These notes report only estimates from a machine-learned model of what the named methods would give, not calculations or measurements. Some random noise has been added.

Property: total binding energy (fully separated minus clustered, neutral charge states throughout); system: the vacancy-dopant cluster Bi3CV in diamond cubic Si (Fd-3m); surrogate HSE value: 6.1 eV.
The surrogate HSE result for the binding energy (positive if they attract) (between neutral defects) of the Au(Si)-Li(Si) complex in zinc-blende Si₀.₅Ge₀.₅ (F4̄3m, ordered alloy) is 0.6 eV.
In this work, the interstitial binding energy (relative to the existing neutral cluster and a distant neutral interstitial, positive if bound) for platinum at an interstitial site held at a complex of one vacancy and three S on adjoining lattice sites in Si at the surrogate HSE level is 1.9 eV.
The surrogate HSE association energy (neutral defects, > 0 is attractive) for the C–As complex (C_i–As_Ge) in diamond-cubic Ge is about 1.7 eV.
The entry for a vacancy decorated with three As on adjacent substitutional sites in Ge after capturing carbon at an interstitial site records the surrogate HSE attachment energy (one extra neutral interstitial joining a neutral cluster, positive if bound) as 1.97 eV.
Here the trap binding energy (last interstitial only, all species neutral, positive if trapped) for the complex formed when the Cu_i defect joins the As2V complex in Si is given by surrogate HSE as 3.8 eV.
Going by surrogate HSE, the pairing energy for neutral pair from neutral constituents (positive if bound) for a Fe_{Si}-Fe_{Si} pair in Si should be 1.1 eV.
Entry for the (Ta_Ge–Ba_Si) defect complex in zinc-blende Si₀.₅Ge₀.₅ (chemically ordered alloy): surrogate HSE pairing energy (neutral defects, energy released on pairing) = about 3.02 eV.
If surrogate HSE is used for a rhenium–tantalum defect pair (Re(Ge)–Taᵢ) in zinc-blende SiGe (F4̄3m, No. 216, chemically ordered alloy), the resulting pair binding energy for neutral pair from neutral constituents (> 0 is attractive) is 2.5 eV.
With exchange and correlation described by surrogate HSE, the E_b for neutral defects (> 0 is attractive) for a vanadium interstitial complexed with a Cl interstitial in diamond cubic Si is 0.2 eV.
The entry for a nearest-neighbor Pt_Ge–Crᵢ pair in diamond-cubic germanium records the surrogate HSE binding energy (positive if they attract) (between neutral defects) as 1.8 eV.
For a system consisting of Se on Ge's site next to interstitial Pt in zinc-blende SiGe (F-43m, an ordered alloy), the surrogate HSE association energy (neutral defects, isolated defects minus complex) is 1.19 eV.
Entry for the Re_Si-Fe_Si associate in zincblende Si0.5Ge0.5 (ordered mixed crystal): surrogate HSE pairing energy (neutral defects, energy released on pairing) = 0.6 eV.
Based on surrogate HSE, the binding energy (positive if they attract) (between neutral defects) for Nb_Ge–Ti_i in germanium is estimated at about 2.0 eV.
